Neither calculated nor measured, every value below is a machine-learned model's estimate of what the named method would find. Some random noise has been added.

The entry for a single vanadium interstitial next to one vanadium atom in an interstitial position in SiGe, ordered as zinc blende (the real alloy is random) records the estimated HSE06 complex binding energy (sum of the two neutral formation energies minus that of the neutral pair) as 1.0 eV.
For Be(0001) on Nb-ended NbB2(0001) (aluminium diboride structure) with 8.6 atoms of H per square nanometre where the two meet (remark: this method has passed no lab check, and failed one on pairs that react), the estimated r2SCAN+rVV10 relaxed interfacial work of separation is about 2.9 J/m2.
Within estimated HSE06, the binding energy (neutral pair relative to its separate neutral parts, positive if bound) for Se substituting for P paired with Co at a site normally held by Ga at nearest-neighbour distance in zinc-blende GaP comes to 0.3 eV.
With estimated HSE06, the neutral-state binding energy for bulk hexagonal BN with Bi substituting for N sitting right next to the Cu-on-B substitution is about 4.4 eV.
Property: work of separation (relaxed separated slabs minus the joined interface, per unit area, with the impurity on its preferred side); system: Pt(001) in contact with LiCl(001) (rock salt structure) across an interface containing 13.6 atoms of Cl per square nanometre (remark: not checked against measurements); estimated r2SCAN value: about 0.1 J/m².
With the estimated HSE06 functional, the pairwise binding energy for a pair of adjacent defects in SnO2 comprising Sb on the O sublattice and N at a site normally held by O (remark: all defects neutral) works out to 1.9 eV.
Result for SiGe, ordered as zinc blende (the real alloy is random) containing one Na atom in place of a host Si atom and the Cr_Ge substitutional defect as nearest neighbours, estimated HSE06 level, binding energy (energy released when two neutral defects form a neutral pair): 1.89 eV.
If estimated r2SCAN is used for the Tl(0001)-on-Ti-ended Ti2AlN(0001) (211 MAX structure) interface carrying 8.1e14 atoms/cm² of N (remark: not checked against measurements), the resulting work of separation (relaxed separated slabs minus the joined interface, per unit area, with the impurity on its preferred side) is 0.99 J/m2.
Note on the Zn interstitial and a single N interstitial side by side in SiC (P63mc): binding energy (neutral pair relative to its separate neutral parts, positive if bound) with estimated HSE06 is 3.40 eV.
Q: What is the estimated HSE06 binding energy (cost of moving the two defects far apart, all species neutral) for a complex of As at a site normally held by O and the Bi-on-O substitution at nearest-neighbour separation in BeO (P63mc)? A: 2.02 eV.
Question: For the H interstitial at the interface between Mg (hcp) and Si(110) (remark: an idealized interface), what is the minimum segregation energy (interface minus semiconductor interior, at the most favourable site) in estimated r2SCAN? Answer: about -1.4 eV.
The estimated HSE06 pair binding energy (neutral charge states, negative if unbound) for cuprite Cu2O with the V_Cu defect sitting right next to interstitial C is 2.2 eV.
Applied to one Sc atom in an interstitial position at the interface between Sn (white tin) and Si(110) (remark: an idealized interface), estimated r2SCAN gives the segregation energy (energy change on moving the dopant from inside the semiconductor to its most stable interface site) as about -1.5 eV.
If you need the neutral-pair binding energy (positive when the pair is more stable than its separate neutral parts) for the 1NN complex of interstitial N with Cd substituting for Ge in SiGe, estimated HSE06 gives 1.8 eV.
For the Rh(111)/La2SiO5(100) (X1 oxyorthosilicate structure) stack with 1.0e15 atoms/cm² of Cl between the layers (remark: not checked against measurements), the work of separation at the estimated r2SCAN level of theory is 0.3 J/m².
Note on the O_i defect directly beside H at a site normally held by As in zinc-blende AlAs: binding energy (cost of moving the two defects far apart, all species neutral) with estimated HSE06 is 3.3 eV.
For reference, the estimated r2SCAN segregation energy (negative when the best interface site is more stable than a site inside the semiconductor) for an extra Zn atom between lattice sites at the boundary between Si(001) and a film of amorphous Y2O3 (remark: an idealized interface; a learned potential made the glass) is about -1.1 eV.
